Predictions of a model fitted to DFT for possibly hypothetical materials (not first-principles results).

triclinic Al₂Cu(SeO₃)₄ (P1̄) | ML-r²SCAN and HSE06 | static k value: 6.9
cubic CeNiF₆ (Fm3̄m) | ML-r²SCAN+U and HSE06 | static k value: 6.11
tetragonal BeZnGe₂As₄ (I4̄) | ML-r²SCANh | static k value: 12.5
monoclinic PO₂F (P2₁) | ML-DFT-r2SCAN | static k value: 4.09